Learned estimates of DFT results for known or invented materials (not first-principles results)

- NaCa₂Al₄(BO₃)₄(OH)₈Cl (P4/nmm): ML-hybrid DFT (HSE06) predicted least direct gap 6.88 eV
- Rb2Li2SnF6 (C2/m): ML-r2SCAN+rVV10 predicted least direct gap 4.30 eV
- SiV₄Te₄Se₄ (F4̄3m): ML-DFT (r2SCAN) predicted least direct gap 0.29 eV
- CrC₃N₃H₆S₆ (R3̄): ML-hybrid DFT (HSE06) predicted least direct gap 3.41 eV
- RbNaF₂ (Pmc2₁): ML-hybrid DFT (HSE06) predicted least direct gap 7.98 eV
- Ba3Ge4Te (R3c): ML-hybrid DFT (HSE06) predicted least direct gap 1.60 eV
- Zn₃Al₂Te₆ (R3): ML-hybrid DFT (HSE06) predicted least direct gap 2.42 eV
- Mn2Sn2GeTe3Cu2 (R3m): ML-r2SCANh predicted least direct gap 0.86 eV
- SnCl₂F₂ (I4/mmm): ML-hybrid DFT (HSE06) predicted least direct gap 3.89 eV
- P(C₅H₅N)(SCN) (P2₁2₁2₁): ML-r2SCAN+D4 predicted least direct gap 3.22 eV
- CaSn2Se4F2 (Aea2): ML-DFT (r2SCAN) predicted least direct gap 1.19 eV
- C₁₀H₆N₆O₃ (P1̄): ML-r2SCAN+rVV10 predicted least direct gap 2.28 eV
- Na₃Ga₅N₆ (Cm): ML-hybrid DFT (HSE06) predicted least direct gap 2.50 eV
- K₂Ni₂Nb₄O₁₃ (C2/m): ML-hybrid DFT (HSE06) predicted least direct gap 3.77 eV
- OsSBrF (Imm2): ML-r2SCAN+rVV10 predicted least direct gap 0.88 eV
- PbNi₂F₆ (P4₂/mnm): ML-hybrid DFT (HSE06) predicted least direct gap 5.56 eV
- La₃ZnAlS₇ (Cc): ML-r2SCAN+rVV10 predicted least direct gap 2.75 eV
- Sc₂Al₂Co₆PoO₁₆ (P1): ML-r2SCAN+U predicted least direct gap 1.17 eV
- Ca₃Zr₂S₃O₁₆ (P2₁): ML-r2SCAN+rVV10 predicted least direct gap 4.77 eV
- Zn₂Mn₃O₈ (Pmn2₁): ML-hybrid DFT (HSE06) predicted least direct gap 3.16 eV
- HgZrI₂ (P3₁21): ML-r2SCAN+rVV10 predicted least direct gap 0.69 eV
- Ca₇Hf₄O₁₅ (I4/mmm): ML-r2SCAN+U predicted least direct gap 3.98 eV
- Li₄HgCdHf₂S₈ (P1): ML-hybrid DFT (HSE06) predicted least direct gap 2.71 eV
- Ca₂MgH₆ (P3̄m1): ML-hybrid DFT (HSE06) predicted least direct gap 3.80 eV
- CsRbTlSb (Cm): ML-hybrid DFT (HSE06) predicted least direct gap 0.92 eV
- NaPrSe₂ (R3̄m): ML-r2SCAN+rVV10 (remark: 4f levels left out) predicted least direct gap 2.79 eV
- GaNbMoO₇ (P2₁): ML-r2SCAN+rVV10 predicted least direct gap 2.67 eV
- CsSrNbS4 (P21/m): ML-hybrid DFT (HSE06) predicted least direct gap 3.27 eV
- InMnF₄ (C2/m): ML-r2SCAN+U+rVV10 predicted least direct gap 2.40 eV
- Cs₂Hg₃Si₂Se₈ (I4mm): ML-hybrid DFT (HSE06) predicted least direct gap 2.49 eV
- FeVNbO6 (P42nm): ML-hybrid DFT (HSE06) predicted least direct gap 2.46 eV
- In3AsS3 (R3): ML-hybrid DFT (HSE06) predicted least direct gap 1.58 eV